Estimates for ideal, clean interfaces

| formula | functional | remark | work of separation [J/m²] |
|---|---|---|---|
| YbIn (110) [Pm-3m] covered by MgB2 (0001) [P6/mmm] | ML-r²SCAN+rVV10 | - | 3.48 |
| ScS (100) [Fm-3m] covered by Nb2Se3 (10-1) [P21/m] | ML-r²SCAN+rVV10 | - | 0.73 |
| NbRu (110) [P4/mmm] covered by ThN (100) [Fm-3m] | ML-r²SCAN+rVV10 | - | 2.63 |
| Ce (111)/Al-terminated V2AlC (0001) interface | ML-r²SCAN+rVV10 | this method has passed no lab check, and failed one on pairs that react | 2.63 |